Estimates from a network trained on simulations:

compound; symmetry; method; remark; estimated onset above band gap [eV]
K2GeSi3O9; P63/m; ML-r2SCAN shifted to the HSE06 gap; -; 1.096
GdBiS₂I₂; Pmm2; ML-r2SCAN+rVV10 shifted to the HSE06 gap; -; 0.154
HoWO4Cl; P4/nmm; ML-r2SCAN shifted to the HSE06 gap; 4f levels left out; 0.660
MgZn₇Se₈; F4̄3m; ML-r2SCAN shifted to the HSE06 gap; -; 0.026
Sr₃CeTh₂P₆; C2/m; ML-r2SCAN+rVV10 shifted to the HSE06 gap; -; 0.167
Cs₃VTe₂Se₂; Fmm2; ML-r2SCAN+rVV10 shifted to the HSE06 gap; -; 0.082
RbSi₄Se₃NO₄; P6₃/mcm; ML-r2SCAN shifted to the HSE06 gap; -; 0.536
K2PbF4; Pbam; ML-r2SCAN shifted to the HSE06 gap + SOC; -; 0.312
C₂₄H₂₄CoTi₆O₄; P1̄; ML-r2SCAN+rVV10 shifted to the HSE06 gap; -; 0.098
Li₃IrF₇; Pnn2; ML-r2SCAN shifted to the HSE06 gap; -; 0.027
RbF₇; P1̄; ML-r2SCAN+rVV10 shifted to the HSE06 gap; -; 0.083
CsBaCl₂Br; P4/mmm; ML-r2SCAN shifted to the HSE06 gap + SOC; -; 0.185
CsInI₄; R3c; ML-r2SCAN shifted to the HSE06 gap + SOC; -; 0.030
RaZr(AsO₄)₂; C2/m; ML-r2SCAN shifted to the HSE06 gap; -; 0.340
KHgAsCl6; P312; ML-r2SCAN+rVV10 shifted to the HSE06 gap; -; 0.165
Bi₂MgO₄; P2₁; ML-r2SCAN+rVV10 shifted to the HSE06 gap; -; 0.219
LaVO₃; Pnma; ML-r2SCAN+U shifted to the HSE06 gap; -; 0.147
RbPu₂Br₇; Cmmm; ML-r2SCAN+rVV10 shifted to the HSE06 gap; -; 0.228
C₈H₁₆Cl₃B₄S₂Sb; P1̄; ML-r2SCAN+rVV10 shifted to the HSE06 gap; -; 0.058
H₈C₈BrCl₂F; P1̄; ML-r2SCAN+rVV10 shifted to the HSE06 gap; -; 0.132
C₁₆H₁₂CaN₂O₈; P2/c; ML-r2SCAN+rVV10 shifted to the HSE06 gap; -; 0.061
Rb₈VAs₇Se₈O₄₈; C2; ML-r2SCAN shifted to the HSE06 gap; -; 1.029
Sr₅GeSe₆; C2/m; ML-r2SCAN+rVV10 shifted to the HSE06 gap; -; 0.225
Ba₂Nb₂O₇; Cmcm; ML-r2SCAN shifted to the HSE06 gap; -; 0.514
KY₂Cl₇; Pnma; ML-r2SCAN+rVV10 shifted to the HSE06 gap; -; 0.206
K₄GePdCl₁₂; Fdd2; ML-r2SCAN+rVV10 shifted to the HSE06 gap; -; 0.214
TiO(NO₃)₂; P4̄2₁c; ML-r2SCAN+rVV10 shifted to the HSE06 gap; -; 0.093
K4Al10O15(OH)4; C2/c; ML-r2SCAN shifted to the HSE06 gap; -; 0.395
CdCoO(AsO₄); C2/c; ML-r2SCAN shifted to the HSE06 gap; -; 0.125
Ca₈PtGe₁₅O₄₀; Pm; ML-r2SCAN shifted to the HSE06 gap + SOC; -; 0.603
TlPb₂AtO₆; P3; ML-r2SCAN shifted to the HSE06 gap; -; 0.332
Ba₄ScTaO₈; Cmmm; ML-r2SCAN shifted to the HSE06 gap; -; 0.324